# Estimates from a network trained on simulations

Ag3TaSe3Te (R3m) / ML-r²SCAN+rVV10 / me* in the ab plane: 1.20 m0
TcSeS (P6_3mc) / ML-r²SCAN+rVV10 / me* in the ab plane: 0.83 m0
MoSeO (R3m) / ML-r²SCAN+rVV10 / me* in the ab plane: 0.77 m0
NaScZn2I8 (I422) / ML-r²SCAN / me* in the ab plane: 3.0 m0